ML-r2SCAN predicts that the (001) surface of Na3Th(VO4)(V2O7) (space group P-1) has an energy of occupied surface states above the valence band maximum of 0.36 eV. ML-r2SCAN predicts that a (100) slab of Ba$_{2}$HfO$_{4}$ (space group I4/mmm) has an energy of occupied surface states above the valence band maximum of 0.40 eV. ML-r2SCAN gives the (10-1) surface of RbBiBe2F8 (space group C2/c) an energy of occupied surface states above the valence band maximum of 0.31 eV. ML-r2SCAN gives the (001) surface of CsBiO(SO4) (space group P-1) an energy of occupied surface states above the valence band maximum of 0.14 eV. ML-r2SCAN+U predicts that a (10$\bar{1}$4) slab of NiSnO$_{3}$ (nickel stannate) (space group R$\bar{3}$) has an energy of occupied surface states above the valence band maximum of 0.6 eV. ML-r2SCAN gives a (0001) slab of BiBO$_{3}$ (bismuth orthoborate) (space group R$\bar{3}$c) an energy of occupied surface states above the valence band maximum of 0.20 eV. ML-r2SCAN+U gives a (0001) slab of NiRuF$_{6}$ (space group R$\bar{3}$) an energy of occupied surface states above the valence band maximum of 0.31 eV. ML-r2SCAN gives a (101) slab of ZnGa$_{2}$SnN$_{4}$ (space group I$\bar{4}$2m) an energy of occupied surface states above the valence band maximum of 0.44 eV.